A fitted model's guesses (not calculations):

1. Rh2CaSi (P6_3/mmc, no. 194): ML-PBEsol + spin-orbit coupling ρ(300 K) 38.4 μΩ·cm